A (0001)-oriented surface of cadmium(II) bromide (P-3m1, no. 164) (from the bulk band edges) was studied in ML-HSE06 hybrid DFT, where its ionization potential (IP) equals 7.9 eV.
amorphous Y38.8Sc4.8O38.3N18 was studied in an ML model of a learned potential, where its density equals 4.7 g/cc.
the Ca0.5Pb0.5Zr0.75Sn0.25O3/LaSc0.5In0.5O3 heterojunction, (001) orientation, at the in-plane lattice constant of LaScO3 was studied in an ML model of a dielectric-dependent hybrid + SOC (remark: this method failed a lab check), where its valence-band edge of Ca0.5Pb0.5Zr0.75Sn0.25O3 above that of LaSc0.5In0.5O3 equals 0.9 eV.
In and U on each other's sites in In1 Pt4 U1 (F-43m, no. 216) (charge: 0) was studied in ML-r2SCAN meta-GGA, where its formation energy of a close antisite pair equals 1.0 eV.